{"formula": "NaTa(AsO4)2", "sg": "C2/m", "case": "Ta migration by the interstitial mechanism, charge: 2, path: the easiest", "xc": "ML-r2SCAN on a learned potential's paths", "migration barrier [eV]": 1.84}
{"formula": "Mg3Al3TaSi2O14", "sg": "P321", "case": "Mg migration by the interstitial mechanism, charge: 2, path: the easiest", "xc": "ML-HSE06 on a learned potential's paths", "migration barrier [eV]": 0.99}
{"formula": "Al2MgTiO6", "sg": "Fm-3m", "case": "Al migration by the interstitial mechanism, charge: 2, path: the easiest", "xc": "ML-HSE06 on a learned potential's paths", "migration barrier [eV]": 1.61}
{"formula": "hexagonal PtTa₄O₁₁", "sg": "No. 182", "case": "interstitial Pt diffusion, ion charge: 2, path: the easiest", "xc": "ML-HSE06 on a learned potential's paths", "migration barrier [eV]": 1.38}